Learned estimates of DFT results for real and hypothetical materials.

We ran ML-r2SCAN on YNb4Al4 (P4/mmm, no. 123) and found that its free-carrier plasma frequency is 3.6 eV.
When ScPaCu9Pt6 (R-3m, no. 166) is calculated with ML-r2SCAN+rVV10, from the Fermi surface, the mean intraband plasma frequency is 3.6 eV.
We ran ML-r2SCAN on ScNiIrPd (I-4m2, no. 119) and found that its free-carrier plasma frequency is 4.3 eV.
We ran ML-r2SCAN on SrAgZn3 (Cmcm, no. 63) and found that its free-carrier plasma frequency is 5.0 eV.
We ran ML-r2SCAN on Ni9Cu2Ga (P4/mmm) and found that its free-carrier plasma frequency is 5.1 eV.
When Ba2Pd6AlSb (R-3m) is calculated with ML-r2SCAN, the free-carrier plasma frequency is 1.7 eV.
When PdTe (palladium monotelluride) (Imm2, no. 44) is calculated with ML-r2SCAN, the free-carrier plasma frequency is 4.3 eV.
When Ho5Sn3S (P63/mcm, no. 193) is calculated with ML-r2SCAN, the free-carrier plasma frequency is 1.8 eV.
When SrCa3Mg2Co4 (Imm2, no. 44) is calculated with ML-r2SCAN, the free-carrier plasma frequency is 2.3 eV.
When Fe6CSb2 (P-3m1, no. 164) is calculated with ML-r2SCAN+rVV10, from the Fermi surface, the mean intraband plasma frequency is 2.4 eV.
When NaPtGa2 (P-3m1) is calculated with ML-r2SCAN, the free-carrier plasma frequency is 6.2 eV.
When VCrBC (Cmcm) is calculated with ML-r2SCAN, the free-carrier plasma frequency is 2.9 eV.
When PCuGa (P63/mmc) is calculated with ML-r2SCAN, the free-carrier plasma frequency is 6.2 eV.
When La6Zr6C2N3O4 (C2) is calculated with ML-r2SCAN, the free-carrier plasma frequency is 2.7 eV.
When Ca3Pd2Cu (Pnma, no. 62) is calculated with ML-r2SCAN, the free-carrier plasma frequency is 2.7 eV.
We ran ML-r2SCAN on Pt2MgNb8 (C2/m, no. 12) and found that its free-carrier plasma frequency is 3.2 eV.
When ScMgIr (P-62m, no. 189) is calculated with ML-r2SCAN, the free-carrier plasma frequency is 3.1 eV.
When CoNi8Au2 (I4mm, no. 107) is calculated with ML-r2SCAN, the free-carrier plasma frequency is 5.5 eV.
When ScRh2Ag9 (P6/mmm, no. 191) is calculated with ML-r2SCAN, the free-carrier plasma frequency is 4.4 eV.
When LaZn3Ga3 (P21/m, no. 11) is calculated with ML-r2SCAN, the r2SCAN plasma frequency is 4.0 eV.
When Fe7Pt6 (R-3m) is calculated with ML-r2SCAN, the free-carrier plasma frequency is 4.0 eV.
We ran ML-r2SCAN on LaRh2In5 (Immm) and found that its free-carrier plasma frequency is 4.3 eV.
We ran ML-r2SCAN on La2Pt3Al4Ge (P-4m2) and found that its free-carrier plasma frequency is 4.1 eV.
We ran ML-r2SCAN on Ta2CN (P-6m2) and found that its free-carrier plasma frequency is 4.7 eV.